Estimates for ideal, clean interfaces

ML-predicted r2SCAN+rVV10 run on P6/mmm YB2(10-11) on I41md NbP(101) finished: work of separation = 2.7 J/m²
ML-predicted r2SCAN+rVV10 run on SiO₂(100) (rutile type)/Mg(0001) interface (remark: this method failed a lab check: a work of adhesion's change between two substrates) finished: work of separation = 0.5 J/m²
ML-predicted r2SCAN+rVV10 run on hexagonal Ta₅N₆(0001) on ζ-Fe2N-type V₂C(010) finished: work of separation = 3.3 J/m²
ML-predicted r2SCAN+rVV10 run on CsCl-type ErMg(110) on cubic HfPdSn(100) (remark: this method failed a lab check: work of separation) finished: work of separation = 2.5 J/m²
ML-predicted r2SCAN+rVV10 run on hexagonal MoC(10-10) on tetragonal CuBSe₂(110) (remark: this method failed a lab check: work of separation) finished: work of separation = 1.5 J/m²
ML-predicted r2SCAN+rVV10 run on tetragonal Hf₂Si(211) on trirutile-type MgTa₂O₆(100) (remark: this method failed a lab check: work of separation) finished: work of separation = 1.9 J/m²
ML-predicted r2SCAN+rVV10 run on B2 NdZn(100) on hexagonal Pt₂B(0001) finished: work of separation = 3.7 J/m²
ML-predicted r2SCAN+rVV10 run on P4/mbm YB4(100) on Pbcn Mo2C(101) finished: work of separation = 3.8 J/m²